{"formula": "Sr2Fe2O5", "sg": "Pnma", "case": "T/K = 300", "xc": "ML-DFT (r2SCAN)", "percent of heat-carrying phonon scattering due to four-phonon processes": 9}
{"formula": "Gd4O4Se2S", "sg": "Amm2", "xc": "ML-DFT (r2SCAN)", "zero-point vibrational energy [meV per atom]": 44}
{"formula": "Sr5Ga2Ge", "sg": "I4/mcm", "xc": "ML-DFT (r2SCAN)", "ε2^inter(0.5 eV)": 22}
{"formula": "Li4V2Zn6O17", "sg": "I4_122", "xc": "ML-r2SCAN+U", "elastic stiffness constant C66 [GPa]": 37}
{"formula": "Pr3AsS5Cl2", "sg": "Cc", "xc": "ML-DFT (r2SCAN)", "mean atomic volume [Å³/atom]": 25}
{"formula": "Na3MnAl3O7", "sg": "R-3m", "xc": "ML-r2SCAN+U", "magnetization [T]": 0.00}
{"formula": "Ag (111) coating on W2C (111) (ζ-Fe2N type)", "xc": "ML-r2SCAN+rVV10", "remark": "this method failed a lab check", "work of adhesion Wad (at most 2γ_metal) [J m⁻²]": 2.4}
{"formula": "AgMg2GaO4", "sg": "I-42m", "xc": "ML-DFT (r2SCAN)", "mass per unit volume [g/cm3]": 4.7}